Crystal & Symmetry & Method & Frequency of the strongest IR mode [cm⁻¹] \\
\hline
K$_{10}$CaB$_{3}$SbAs$_{6}$ & Pnma, No. 62 & ML-r²SCAN+rVV10 and r²SCAN & 997 \\